compound & method & remark & formation energy per atom (E_form) [eV atom⁻¹] \\
\hline
Co72Hf14Ge9Ta5 glass & ML-r2SCAN & a learned potential made the glass & -0.06 \\
SiO2-HfO2 glass (34 mol% HfO2, balance SiO2) & ML-r²SCAN+rVV10 & a learned potential made the glass & -3.17 \\
Si0.91B0.09O1.08N0.58 glass & ML-r²SCAN+rVV10 & a learned potential made the glass & -2.16 \\
C36N46Si18 glass (2.755 g/cc) & ML-r²SCAN+rVV10 & a learned potential made the glass & -0.43 \\
amorphous Hf97Ti3 oxide & ML-r²SCAN+rVV10 & a learned potential made the glass & -3.73 \\
Zr50Nb43Ta7 glass & ML-r2SCAN & a learned potential made the glass & 0.17 \\
SnO2-In2O3-Al2O3 glass (molar ratio 63:23.3:13.7) & ML-r²SCAN+rVV10 & a learned potential made the glass & -2.03 \\
amorphous Al58Zr25N17 & ML-r2SCAN & a learned potential made the glass & -0.56 \\
Si51Se28Te21 glass & ML-r²SCAN+rVV10 & a learned potential made the glass & -0.10 \\
amorphous Si50Ca39Al11 oxynitride with 16% N & ML-r²SCAN+rVV10 & a learned potential made the glass & -2.88 \\
ZrO2-HfO2-La2O3 glass (molar ratio 58:38.3:3.6) & ML-r²SCAN+rVV10 & a learned potential made the glass & -3.71 \\
amorphous Si59B31N10 & ML-r2SCAN & a learned potential made the glass & 0.05 \\
Te57Ge36Ag7 glass & ML-r²SCAN+rVV10 & a learned potential made the glass & 0.06 \\
Zr37Te29Se21Sb13 glass & ML-r²SCAN+rVV10 & a learned potential made the glass & -0.75 \\
amorphous Ni75Y21Ti4 & ML-r2SCAN & a learned potential made the glass & -0.21 \\
SnO2-Lu2O3-WO3 glass (molar ratio 63.2:29:7.7) & ML-r²SCAN+rVV10 & a learned potential made the glass & -2.61 \\